Approximate values: calculated results with some random noise added.

Entry for a vacancy–fluorine defect pair (V_Ge–F_i) in diamond-cubic germanium: approximate DFT-HSE06 association energy for V_Ge^{×} + F_i^{•} → (V_Ge–F_i)^{•} (positive means attraction) = 1.8 eV.
For the energy of partitioning from GaAs into Al0.5Ga0.5As of the Cd-for-Al or Cd-for-Ga substitution at the heterointerface of Al0.5Ga0.5As on (001)-oriented GaAs (2D concentration of 1.56×10¹⁴ atoms per cm²), approximate DFT-r2SCAN yields about 0.13 eV.
The conduction band offset Ec(LaBO3) − Ec(ZrSiO4) that approximate r2SCAN+rVV10 with HSE06 band edges assigns to a film of Pnma LaBO3(011) on I41/amd ZrSiO4(110) is about 1.91 eV.
Our approximate r2SCAN+rVV10 with HSE06 band edges estimate of the conduction band offset Ec(WTe2) − Ec(Mo0.25W0.75Se2) for a bilayer with WTe2 on top of Mo0.25W0.75Se2 is about 0.17 eV.
When vacancy-assisted diffusion of substitutional nitrogen on oxygen sites in zinc(II) oxide (P63mc, #186, wurtzite, singly positive) is treated with approximate DFT-HSE06, the energy of the highest-lying transition state in which the impurity atom moves is 1.2 eV.
For reference, the approximate DFT-HSE06 (−3/−1) CTL below the CBM for an arsenic–magnesium defect pair (As_Si–Mg_Si) in α-quartz silicon dioxide (remark: As_Si–Mg_Si(-3) has rearranged away from the named sites; the host may rearrange around As_Si–Mg_Si(-3); As_Si–Mg_Si(-3) may not be converged) is 1.10 eV.
The predicted valence band offset Ev(PtSeTe) − Ev(phosphorene) for a bilayer with phosphorene on top of PtSeTe (remark: this method failed a lab check: barrier for holes), using approximate r2SCAN+rVV10 with HSE06 band edges, is 0.66 eV.
